formula & space group & functional & result \\
\hline
Ca$_3$Y$_3$ScIn$_6$Sn$_3$O$_{24}$ & #167 & ML-r2SCAN+rVV10 & rigidity modulus 66 GPa \\
rubidium neptunium tin selenide Rb$_2$NpSnSe$_4$ & #10 & ML-HSE06 with spin-orbit coupling where it matters, averaged at 300 K & average hole effective mass (HSE06) 0.7 m_0 \\